Source of all values: a machine-learned model estimating the named method's output, not calculations or measurements. Some random noise has been added.

Our ML-predicted HSE06 estimate of the binding energy (cost of moving the two defects far apart, all species neutral) for Ag at a site normally held by Si immediately neighbouring N at a site normally held by C in 3C-SiC is about 2.4 eV.
The ML-predicted HSE06 data give the defect binding energy (pair and separate parts all uncharged, positive means bound) for LaAlO3 containing S occupying one O site and Co substituting for La as nearest neighbours as 1.39 eV.
With the ML-predicted HSE06 functional, the neutral-pair binding energy for Mn on the Ge sublattice directly beside one H atom in an interstitial position in germanium works out to about 1.6 eV.
Checked the ML-predicted r2SCAN interfacial work of separation (both surfaces relaxed, impurity retained by the one that binds it more strongly) for Re(0001) in contact with wurtzite-type ZnO(10-10) across an interface containing 2/3 ML of F (remark: not checked against measurements) and got about 0.66 J/m2.
The value we adopt for the ML-predicted HSE06 pair stabilization energy (energy saved by combining two neutral defects into a neutral complex) of the first-neighbour pair formed by S occupying one Te site and Sc at an interstitial site in zinc-blende CdTe is about 0.8 eV.
For the Ce(111)/ZrC(001) (rock salt structure) interface with 1.4e15 atoms/cm² of O (remark: not checked against measurements), we find the ML-predicted r2SCAN relaxed interfacial work of separation to be 1.2 J/m².
The table lists the ML-predicted HSE06 binding energy for the 1NN complex of Al at an interstitial site with Ag substituting for Ge in Ge (Fd-3m) (remark: all defects neutral) as 3.07 eV.
With ML-predicted HSE06, the binding energy (separated minus paired, all defects neutral) for the Fe interstitial directly beside C at an interstitial site in SiGe, ordered as zinc blende (the real alloy is random) is 1.72 eV.
Checked the ML-predicted HSE06 binding energy (drop in energy from two distant neutral defects to one neutral pair) for the nearest-neighbour pair of the Te_S substitutional defect and B occupying one Mo site in monolayer MoS2 and got about 1.15 eV.
What does ML-predicted HSE06 give for the defect-defect binding energy of a complex of Re at a site normally held by In and one vanadium atom in an interstitial position at nearest-neighbour separation in In2O3 (Ia-3) (remark: all defects neutral)? 1.7 eV.
